Estimated by a model fitted to DFT

- Al3Sc(111) on TaN-ended Ta2N(11−21) (ε-Fe2N structure): ML-estimated r2SCAN+rVV10 (remark: this method has passed no lab check, and failed one on pairs that react) work of separation W_sep 3.07 J/m²
- KLaTe2(10-14) [R-3m] grown on MgGeAs2(110) [I-42d]: ML-estimated r2SCAN+rVV10 work of separation W_sep 0.46 J/m²
- In(101) [I4/mmm] grown on SrSn(001) [Cmcm]: ML-estimated r2SCAN+rVV10 work of separation W_sep 1.08 J/m²
- MgSe(100) [Fm-3m] grown on Bi2SiO5(110) [Cmc21]: ML-estimated r2SCAN+rVV10 work of separation W_sep 0.4 J/m²
- Sb(0001) [R-3m] grown on Pd3Sn(111) [Pm-3m]: ML-estimated r2SCAN+rVV10 work of separation W_sep 1.29 J/m²
- Hf(0001) [P63/mmc] grown on ZnF2(100) [P42/mnm]: ML-estimated r2SCAN+rVV10 (remark: this method failed a lab check: work of separation) work of separation W_sep 3.16 J/m²
- Nb3Au(111) [Pm-3n] grown on Al(111) [Fm-3m]: ML-estimated r2SCAN+rVV10 work of separation W_sep 3.39 J/m²
- HfO2(110) [Fm-3m] grown on CaZnF4(001) [I41/a]: ML-estimated r2SCAN+rVV10 work of separation W_sep 1.37 J/m²
- CuGaTe2(110) [I-42d] grown on SnF3(110) [Fm-3m]: ML-estimated r2SCAN+rVV10 work of separation W_sep 0.41 J/m²
- Pm-3m TbZn(110) on C2/m TaAs2(20-1): ML-estimated r2SCAN+rVV10 work of separation W_sep 2.61 J/m²
- TiN(001)/Sc-terminated aluminium diboride-type ScB2(0001) stack: ML-estimated r2SCAN+rVV10 (remark: this method has passed no lab check, and failed one on pairs that react) work of separation W_sep 2.04 J/m²
- Pnnm NiSb2(010) on Fm-3m La(100): ML-estimated r2SCAN+rVV10 work of separation W_sep 2.33 J/m²